Surrogate-model predictions

formula, space group, system, functional, result
3C-SiC, F-43m, extra Mn atom between lattice sites directly beside an extra O atom between lattice sites, surrogate HSE06, binding energy of the 0 complex 0.86 eV
HfO2, Pca21, "nearest-neighbor pair of a N_i interstitial and an extra, interstitial hydrogen atom", estimated HSE06, binding energy (positive if they attract) (H_i(+1) + N_i(-1) → H_i–N_i(0)) 0.75 eV